amorphous As24Ga24Se52 by ML-r2SCAN+D3 (remark: a learned potential made the glass) -> formation energy -0.33 eV/atom
YPaSe₄ [No. 166] by ML-r2SCANh (remark: without LO-TO splitting) -> top optical phonon 198 cm⁻¹